Compound & Theory & Remark & Hole barrier from the first layer into the second [eV] \\
\hline
junction between Ag$_{0.5}$Na$_{0.5}$NbO$_{3}$ and Ca$_{0.5}$Ba$_{0.5}$HfO$_{3}$ (substrate: SrTiO$_{3}$(001)) & an ML model of a dielectric-dependent hybrid+SOC & this method failed a lab check & 1.1 \\